{"formula": "BaCaGeO4", "sg": "Cmcm, orthorhombic", "xc": "ML-r2SCAN", "minimum lattice thermal conductivity [W/(m K)]": 1.03}
{"formula": "NiBeO3", "sg": "R-3, rhombohedral", "xc": "ML-r²SCAN+U", "minimum lattice thermal conductivity [W/(m K)]": 2.61}